Estimates for ideal, clean interfaces

surrogate r2SCAN+rVV10 gives hexagonal Ni3N(0001) with a hexagonal Ta2AlC(0001) overlayer an interfacial work of separation of 5.8 J/m².
surrogate r2SCAN+rVV10 gives F-43m AlP(110) on I4mm BaSrTi2O6(110) [perovskite (100)] an interfacial work of separation of 1.2 J/m².
surrogate r2SCAN+rVV10 gives hexagonal ThIr5(10-10) with an orthorhombic ZrPtGe(001) overlayer an interfacial work of separation of 3.9 J/m².
surrogate r2SCAN+rVV10 predicts that P21/c Ca3WO6(10-1) on R3c BiFeO3(11-20) has an interfacial work of separation of 2.5 J/m².
surrogate r2SCAN+rVV10 predicts that Cu3Au(111) on a rutile-type SnO2(110) substrate (remark: this method failed a lab check: a work of adhesion's change between two substrates) has an interfacial work of separation of 1.6 J/m².
surrogate r2SCAN+rVV10 predicts that orthorhombic DyCl3(001) with a trigonal ZrS2(0001) overlayer has an interfacial work of separation of 0.1 J/m².
surrogate r2SCAN+rVV10 gives I-42d AgInSe2(101) on P63/mmc WSe2(0001) an interfacial work of separation of 0.2 J/m².
surrogate r2SCAN+rVV10 gives orthorhombic BiNbO4(010) with an orthorhombic SrCO3(001) overlayer an interfacial work of separation of 1.3 J/m².
surrogate r2SCAN+rVV10 gives cubic Fe(110) with a cubic ScAl3(100) overlayer an interfacial work of separation of 3.8 J/m².
surrogate r2SCAN+rVV10 predicts that cubic IrAs3(100) with an orthorhombic HfGe2(010) overlayer (remark: this method failed a lab check: work of separation) has an interfacial work of separation of 2.1 J/m².
surrogate r2SCAN+rVV10 gives cubic NbN(100) with a monoclinic Ti8Se3(001) overlayer an interfacial work of separation of 2.6 J/m².
surrogate r2SCAN+rVV10 gives R-3m SrNiF6(11-20) on P-4m2 InGaSb2(001) [zincblende (100)] an interfacial work of separation of 1.7 J/m².
surrogate r2SCAN+rVV10 gives K(110) on a Ti-terminated 211 MAX-type Ti2SC(0001) substrate (remark: this method has passed no lab check, and failed one on pairs that react) an interfacial work of separation of 0.8 J/m².
surrogate r2SCAN+rVV10 gives cubic InAs(100) with a tetragonal Si3Ge(110) [diamond structure (100)] overlayer an interfacial work of separation of 2 J/m².
surrogate r2SCAN+rVV10 predicts that Mg(0001) on Bi2O3(−101) (bismite structure) (remark: this method failed a lab check: a work of adhesion's change between two substrates) has an interfacial work of separation of 1.1 J/m².
surrogate r2SCAN+rVV10 gives cubic VTc(100) with a cubic LaTe(100) overlayer an interfacial work of separation of 2.4 J/m².
surrogate r2SCAN+rVV10 gives K(110) on a N-terminated antiperovskite-type Ti3AlN(001) substrate (remark: this method has passed no lab check, and failed one on pairs that react) an interfacial work of separation of 0.7 J/m².
surrogate r2SCAN+rVV10 predicts that P63/mmc Ru(10-11) on R-3 BaSnF6(11-20) (remark: this method failed a lab check: work of separation) has an interfacial work of separation of 0.5 J/m².
surrogate r2SCAN+rVV10 predicts that Fm-3m Rh2P(100) on Fm-3m Cs2TeBr6(100) (remark: this method failed a lab check: work of separation) has an interfacial work of separation of 0.5 J/m².
surrogate r2SCAN+rVV10 predicts that I4/mcm Mo5Si3(100) on I4/mcm Ta2Si(101) has an interfacial work of separation of 4.5 J/m².
surrogate r2SCAN+rVV10 predicts that orthorhombic LaRh(010) with a rhombohedral PtTe(0001) overlayer has an interfacial work of separation of 1.4 J/m².
surrogate r2SCAN+rVV10 gives K(110) on a rutile-type SnO2(100) substrate (remark: this method failed a lab check: a work of adhesion's change between two substrates) an interfacial work of separation of 1.4 J/m².
surrogate r2SCAN+rVV10 gives P4/mmm MnIr(110) on Pm-3m TmAu(110) an interfacial work of separation of 3.3 J/m².
surrogate r2SCAN+rVV10 predicts that rhombohedral PrAlO3(10-14) with a cubic NiSi2(110) overlayer (remark: this method failed a lab check: work of separation) has an interfacial work of separation of 1.2 J/m².